Cs$_3$Ge$_3$As$_2$ in R-3m; ML-r2SCAN+rVV10 shifted to the HSE06 gap; optical absorption edge at 1 μm⁻¹ (direct transitions only) 1.70 eV
Fr2TlYCl6 in Fm-3m; ML-r2SCAN+rVV10 shifted to the HSE06 gap; optical absorption edge at 1 μm⁻¹ (direct transitions only) 5.30 eV
Cs$_5$SrMgBi$_2$H$_3$ in Pm; ML-r2SCAN shifted to the HSE06 gap+SOC; optical absorption edge at 1 μm⁻¹ (direct transitions only) 1.40 eV
P$_2$HN$_3$ in Cmc2$_1$; ML-r2SCAN shifted to the HSE06 gap; optical absorption edge at 1 μm⁻¹ (direct transitions only) 6.43 eV
half-Heusler ZrPtSn; ML-r2SCAN shifted to the HSE06 gap; optical absorption edge at 1 μm⁻¹ (direct transitions only) 2.37 eV
Ba$_3$In$_2$Te$_4$ (barium indium telluride) in P-3m1; ML-r2SCAN+rVV10 shifted to the HSE06 gap; optical absorption edge at 1 μm⁻¹ (direct transitions only) 1.76 eV
Zn$_7$Ni$_8$FeO$_{16}$ (zinc nickel iron oxide) in R-3m; ML-r2SCAN+U shifted to the HSE06 gap; optical absorption edge at 1 μm⁻¹ (direct transitions only) 3.73 eV
ZnHo2S4 in P-42m; ML-r2SCAN shifted to the HSE06 gap; optical absorption edge at 1 μm⁻¹ (direct transitions only) 3.04 eV
LaYO$_3$ (lanthanum yttrium oxide) in R-3c; ML-r2SCAN shifted to the HSE06 gap; optical absorption edge at 1 μm⁻¹ (direct transitions only) 6.03 eV
Rb$_2$NiCl$_4$ (rubidium nickel chloride) in I4/mmm; ML-r2SCAN+U+rVV10 shifted to the HSE06 gap; optical absorption edge at 1 μm⁻¹ (direct transitions only) 4.41 eV
Rb$_7$K$_5$O$_6$ (rubidium potassium oxide) in Amm2; ML-r2SCAN+rVV10 shifted to the HSE06 gap; optical absorption edge at 1 μm⁻¹ (direct transitions only) 2.51 eV
SmHTe in P-6m2; ML-r2SCAN shifted to the HSE06 gap; optical absorption edge at 1 μm⁻¹ (direct transitions only) 2.35 eV
CsNaThSe$_3$ (cesium sodium thorium selenide) in Pmmm; ML-r2SCAN+rVV10 shifted to the HSE06 gap; optical absorption edge at 1 μm⁻¹ (direct transitions only) 3.33 eV
C$_{15}$H$_{13}$Br$_2$IN$_2$O$_3$ in P-1; ML-r2SCAN+rVV10 shifted to the HSE06 gap; optical absorption edge at 1 μm⁻¹ (direct transitions only) 3.64 eV
Mg$_4$Be$_3$ZnSe$_8$ (magnesium beryllium zinc selenide) in Pmn2$_1$; ML-r2SCAN shifted to the HSE06 gap; optical absorption edge at 1 μm⁻¹ (direct transitions only) 3.98 eV
K$_2$Cd$_4$V$_4$O$_{15}$ (potassium cadmium vanadium oxide) in C2/c; ML-r2SCAN shifted to the HSE06 gap; optical absorption edge at 1 μm⁻¹ (direct transitions only) 4.54 eV